formula; symmetry; theory; reflectance (550 nm) [%]
Dy₅CuAl₄; C2/c, monoclinic; ML-r2SCAN meta-GGA; 54.8
Hf₄Nb₂Cr; P-1, triclinic; ML-r2SCAN meta-GGA; 55.2
TiNbInB₃; P-3m1, trigonal; ML-r2SCAN meta-GGA; 52.5
Zn₂SiAl₃; R3m, rhombohedral; ML-r2SCAN meta-GGA; 83.9
Al₃Au₂Mg₂; C2/m, monoclinic; ML-r2SCAN meta-GGA; 62.3
MgTa₄Pd₃Ru₅Pt₄; P6₃/m, hexagonal; ML-r2SCAN meta-GGA; 57.8
BaCu2In5; Immm; ML-r2SCAN meta-GGA; 69.6
Sr₂AlAs₂; Cmc2₁, orthorhombic; ML-r2SCAN+rVV10; 27.7
CaW₁₃As₉; Ibam, orthorhombic; ML-r2SCAN meta-GGA; 49.6
Mg₂Sn₆As; P-3m1, trigonal; ML-r2SCAN meta-GGA; 62.0
V₆InGe; Pm-3, cubic; ML-r2SCAN meta-GGA; 56.1
SrHf₂InGe; I4mm, tetragonal; ML-r2SCAN meta-GGA; 46.0
CaCoP; P6₃/mmc, hexagonal; ML-r2SCAN meta-GGA; 51.8
Ti₂Ta₄W₃; P-3m1, trigonal; ML-r2SCAN meta-GGA; 47.4
ZrAl₂; I4/mmm, tetragonal; ML-r2SCAN meta-GGA; 52.7
NAl₆Ge; Pm-3, cubic; ML-r2SCAN meta-GGA; 75.6
YNbPt₂Zn₂; P-42m, tetragonal; ML-r2SCAN meta-GGA; 52.3
YIrGa₆; Cmcm, orthorhombic; ML-r2SCAN meta-GGA; 59.1
Co₃Ni₃Pt; P6₃/m, hexagonal; ML-r2SCAN meta-GGA; 67.3
In2Ga10Ni2Pd3Rh6; Immm; ML-r2SCAN meta-GGA; 51.0
Hf3NiRh2In2Al; Amm2; ML-r2SCAN meta-GGA; 52.2
GdNi₂Hg; Pmma, orthorhombic; ML-r2SCAN meta-GGA; 55.3
Mg₈In₃Pd₁₆Au₂; P2/c, monoclinic; ML-r2SCAN meta-GGA; 59.3
Cu14ZrGa; P-6m2; ML-r2SCAN meta-GGA; 64.3
Mg₃Co₈As₄P₂Pt₄; P4/nmm, tetragonal; ML-r2SCAN meta-GGA; 50.2
Ni3Au5; Cmmm; ML-r2SCAN meta-GGA; 59.6
Ti₃Ga₂Sn; Cmmm, orthorhombic; ML-r2SCAN meta-GGA; 48.0
Y₂Ni₃IrAg₄; P-4m2, tetragonal; ML-r2SCAN meta-GGA; 57.1
Ho2PdIn3; Pmm2; ML-r2SCAN meta-GGA; 51.7
Sr₇Tc₉O₂₇; P-31m, trigonal; ML-r2SCAN meta-GGA; 23.1
Sc₂PtAu₃; P4mm, tetragonal; ML-r2SCAN meta-GGA; 44.7
Pd₈Sb; I4/mmm, tetragonal; ML-r2SCAN meta-GGA; 65.4